Properties predicted by machine learning for known or invented materials:

TcLaO4Cl (space group C2/m) | ML-hybrid DFT (HSE06) | ε_inf: 3.4
Sr4Nb2O9 (space group Ibca) | ML-DFT (r2SCAN) | ε_inf: 3.9
ZnAl2SnN4 (space group I-42m) | ML-HSEsol | ε_inf: 5.0
SrTi(AsO4)2 (space group C2/m) | ML-hybrid DFT (HSE06) | ε_inf: 3.3
FeAs2O6 (space group Pmn2_1) | ML-HSE06, on the structure from r2SCAN+U | ε_inf: 3.9
Ga2Ca2GeO7 (space group P2_1) | ML-hybrid DFT (HSE06) | ε_inf: 3.0
Cs2Hg3Te4 (space group I4/m) | ML-hybrid DFT (HSE06) | ε_inf: 7.0
SmBi3S6 (space group P21/m) | ML-hybrid DFT (HSE06) | ε_inf: 9
Cr2Sb2O11 (space group R-3m) | ML-HSE06, on the structure from r2SCAN+U | ε_inf: 3.8
Mg3SiS (space group Imma) | ML-hybrid DFT (HSE06) | ε_inf: 9
PdP2O6 (space group Pmna) | ML-hybrid DFT (HSE06) | ε_inf: 2.8
TaNaF6 (space group Pnma) | ML-r2SCAN+U and HSE06 | ε_inf: 2.0
Tl6TeO12 (space group R-3) | ML-hybrid DFT (HSE06) | ε_inf: 5.5
SnOS (space group Pm) | ML-DFT (r2SCAN) | ε_inf: 5.2
CrMgRaF7 (space group P2_1/c) | ML-r2SCAN+U and HSE06 | ε_inf: 2.3
H12C9N16 (space group P-1) | ML-DFT (r2SCAN) | optical dielectric constant calculated with r2SCAN: 2.8
ZnBi6O4(PO4)4 (space group P-1) | ML-hybrid DFT (HSE06) | ε_inf: 4.1
V7Sc4TmO25 (space group R32) | ML-r2SCAN+U and HSE06 | ε_inf: 3.6
Sn3Hf2Se7 (space group Cmcm) | ML-hybrid DFT (HSE06) | ε_inf: 12
WLa2CaO7 (space group P2_1) | ML-DFT (r2SCAN) | ε_inf: 4.4
YFr3Br6 (space group Pmmm) | ML-hybrid DFT (HSE06) | ε_inf: 2.8
Cr3AlHo4O12 (space group P-1) | ML-hybrid DFT (HSE06) | ε_inf: 4.3
HfNd2SO8 (space group Pca2_1) | ML-hybrid DFT (HSE06) | ε_inf: 3.6
Fe3Ga9Gd4Se4O20 (space group Cmc2_1) | ML-hybrid DFT (HSE06) | ε_inf: 4.3
Al2SiO5 (space group Pnnm) | ML-hybrid DFT (HSE06) | ε_inf: 2.6
CaSnF6 (space group R-3) | ML-DFT (r2SCAN) | ε_inf: 2.0
Ti2GaNaO6 (space group R3) | ML-hybrid DFT (HSE06) | ε_inf: 4.4
Cs3Bi2Cl9 (space group P63/mmc) | ML-r2SCAN+U+rVV10 and HSE06 | ε_inf: 3.2
CuZn2O3 (space group Imm2) | ML-DFT (r2SCAN) | optical dielectric constant calculated with r2SCAN: 5.5
ReK3H8 (space group I-42m) | ML-DFT (r2SCAN) | optical dielectric constant calculated with r2SCAN: 3.0
PdRb2S (space group Cmcm) | ML-hybrid DFT (HSE06) | ε_inf: 4.5
NaLi2SbSe4 (space group P-1) | ML-DFT (r2SCAN) | optical dielectric constant calculated with r2SCAN: 5.3